Estimated by a model fitted to DFT

monoclinic ZrO2, Ba_Zr-Hf_Zr pair | estimated HSE06 | binding energy (positive if they attract) (Ba_Zr(+2) + Hf_Zr(0) → Ba_Zr–Hf_Zr(+2)) -0.06 eV